Rough figures, taken from calculations and perturbed at random.

The approximate r²SCAN+rVV10 prediction for the work of separation of F-43m ZnS(100) on C2/c Bi2Ti4O11(100) is about 0.6 J/m².
With exchange and correlation described by approximate r²SCAN+rVV10, the work of separation for the BAs(110)/Cu(111) interface (remark: this method failed its lab check) is 1.98 J/m².
For P63/mmc BN(0001) on P-3m1 Ge2Sb2Te5(0001), the work of separation expected from approximate r²SCAN+rVV10 is about 0.35 J/m².
In the approximate r²SCAN+rVV10 description of the ZnTiO₃(0001)/Pt(111) interface (remark: this method failed a lab check: a work of adhesion's change between two substrates), the work of separation is 1.2 J/m².
If you need the work of separation for TaRuSb(110)/La₂Zr₂O₇(110), approximate r²SCAN+rVV10 gives about 1.0 J/m².
Approximate r²SCAN+rVV10 | Lu(10-11)/NbRuSb(110) (remark: this method failed a lab check: work of separation) | work of separation | 3.0 J/m²
For the work of separation for PbTi₃O₇(100)/PrN(100), the approximate r²SCAN+rVV10 value is 0.82 J/m².
For ZrSi₂(021)/MoB(001), the work of separation expected from approximate r²SCAN+rVV10 is 2.82 J/m².
The approximate r²SCAN+rVV10 data give the work of separation for NbSe₃(10-1)/Al(100) as 0.9 J/m².
Note that the approximate r²SCAN+rVV10 work of separation for Fm-3m Ni(110) on R32 Ni3Se2(01-12) is about 3.28 J/m².
The approximate r²SCAN+rVV10 work of separation for Tm₂O₂S(01-11)/Si₂N₂O(110) is 1.27 J/m².
In the case of WS₂(0001)/ZnPdF₆(01-12), the work of separation from approximate r²SCAN+rVV10 is about 0.13 J/m².
The approximate r²SCAN+rVV10 value of the work of separation for the Zr-terminated CaZrO₃(010)/Ni(111) interface (remark: this method failed a lab check: a work of adhesion's change between two substrates) is about 1.4 J/m².
Property: work of separation; system: RuAl₂(001)/BaMg₂Sb₂(0001); approximate r²SCAN+rVV10 value: about 1.78 J/m².
For reference, the approximate r²SCAN+rVV10 work of separation for Pnma LaAsTe(001) on P-4m2 AlInAs2(001) [zincblende (100)] is about 1.2 J/m².
The approximate r²SCAN+rVV10 work of separation for tetragonal MoO₂(001)/GaAsO₄(01-12) (remark: this method failed a lab check: work of separation) is about 1.47 J/m².
